ML estimates for real and hypothetical materials

formula & symmetry & method & shear modulus [GPa] \\
\hline
MoFeC & Pna21, orthorhombic & ML-r2SCAN meta-GGA & 119 \\
Ca2MgCu4Al3 & P-4m2 & ML-r2SCAN meta-GGA & 21.3 \\